{"formula": "ScCu2YTe2Se2", "sg": "P3m1", "case": "carbon at an interstitial site", "xc": "an ML model of the study of a defect (r2SCAN, against HSE06's band edges)", "remark": "further charges may be stable", "defect's formation energy in mid-gap, under the growth that favours it [eV]": 3.53}
{"formula": "TaYbRa2O6", "sg": "Fm-3m", "case": "(110) face, from the bulk band edges", "xc": "ML-HSE06", "ionization energy [eV]": 6.88}
{"formula": "W(110) on InTaO4(010) (wolframite structure)", "xc": "ML-r2SCAN+rVV10", "remark": "this method failed a lab check", "work of separation [J/m²]": 2.19}
{"formula": "film of LaS on InAs(110)", "xc": "ML-r2SCAN with HSE06 band edges", "remark": "this method failed a lab check", "electron barrier [eV]": -0.46}